# Output of a DFT surrogate for real and hypothetical materials (not calculations)

When the orthorhombic DyBaB4(211) surface in Pbam is calculated with ML-DFT-r2SCAN, the surface energy γ is 0.88 J/m².
When orthorhombic Pd4N in Pnma is calculated with ML-DFT-r2SCAN, the E_form is 0.08 eV per atom.
When orthorhombic OsPtSb in Cmce is calculated with ML-r²SCAN+rVV10, the predicted energy gap is 0.00 eV.
We ran ML-r²SCAN+rVV10 on Y4SiTe2S in P2/m and found that its predicted energy gap is 0.00 eV.